According to ML-r2SCAN meta-GGA, Mg2SbN3 in Cmc2_1 has an electron effective mass of 0.25 electron masses. At the ML-r2SCAN+rVV10 level, Cu2Bi2O5 in C2/m shows an electron effective mass of 3 electron masses. According to ML-r2SCAN+U, NiCu2Ta2SO12 in P2/c has an electron effective mass of 3 electron masses. At the ML-r2SCAN meta-GGA level, Sr2AlN2Cl in Pnma shows an electron effective mass of 0.4 electron masses. At the ML-r2SCAN+rVV10 level, CrCeBa3Se6 in R-3c shows an electron effective mass of 7 electron masses. At the ML-r2SCAN+rVV10 level, MoPdCs2S4 in Fddd shows an electron effective mass of 3 electron masses. According to ML-r2SCAN+rVV10, MgBe4Te5 in P-1 has an electron effective mass of 0.4 electron masses. At the ML-r2SCAN+U level, FeAg2F9 in P-3m1 shows an electron effective mass of 1.0 electron masses. At the ML-r2SCAN+rVV10 level, Mg2Be2ON2 in R-3m shows an electron effective mass of 0.5 electron masses. According to ML-r2SCAN meta-GGA, SnAgLiF6 in P-31c has an electron effective mass of 0.6 electron masses. At the ML-r2SCAN meta-GGA level, U2PaK3O9 in P-3m1 shows an electron effective mass of 6 electron masses. According to ML-r2SCAN+rVV10, ordered Mg0.5Cd0.5Po in R3m has an electron effective mass of 0.06 electron masses. According to ML-r2SCAN+U, Nd2CoSnO6 in C2/m has an electron effective mass of 3 electron masses. According to ML-r2SCAN+rVV10, In2BaP2 in P2/m has an electron effective mass of 0.26 electron masses. At the ML-r2SCAN+rVV10 level, C8Ni3Cl3N2O2 in P-1 shows an electron effective mass of 7 electron masses. According to ML-r2SCAN meta-GGA, BiYbSr2O6 in Fm-3m has an electron effective mass of 10 electron masses. According to ML-HSE06 with spin-orbit coupling where it matters, over all directions, Ti2SrO5 in Pnma has an electron effective mass of 2.0 electron masses. According to ML-r2SCAN+rVV10, MgP4O6Cl10 in P-1 has an electron effective mass of 4 electron masses. At the ML-r2SCAN meta-GGA level, Ca3Ga4O9 in P-1 shows an electron effective mass of 0.4 electron masses. According to ML-r2SCAN+U, WCaF5 in C2/c has an electron effective mass of 0.7 electron masses. At the ML-r2SCAN+rVV10 level, Hg3B2O6 in R-3c shows an electron effective mass of 0.9 electron masses. At the ML-r2SCAN+U level, Ni2GaO2(BO3) in Pbam shows an electron effective mass of 3 electron masses. According to ML-r2SCAN+rVV10, C10H8CdN2O2S2 in P2_1/c has an electron effective mass of 6 electron masses. According to ML-r2SCAN+U+rVV10, CsGe2VBr8 in P-3 has an electron effective mass of 7 electron masses. According to ML-r2SCAN meta-GGA, HfAgKS3 in P2_1/m has an electron effective mass of 0.8 electron masses. At the ML-r2SCAN+rVV10 level, Cs4Pt3O9Te2 in P31m shows an electron effective mass of 1.6 electron masses. At the ML-r2SCAN+rVV10 level, NpSc2Rb2S6 in C2/m shows an electron effective mass of 5 electron masses. According to ML-r2SCAN meta-GGA, Mo2BaK2O8 in R-3m has an electron effective mass of 4 electron masses. According to ML-r2SCAN meta-GGA, CaSnO3 in R-3 has an electron effective mass of 0.4 electron masses. According to ML-r2SCAN+rVV10, PaU2Ba6K3Sb4As6 in C2/m has an electron effective mass of 3 electron masses. At the ML-r2SCAN+U+rVV10 level, CoBaBr4 in I4_1/amd shows an electron effective mass of 24 electron masses. According to ML-r2SCAN+rVV10, SnSr3Te4 in Pm-3m has an electron effective mass of 0.16 electron masses.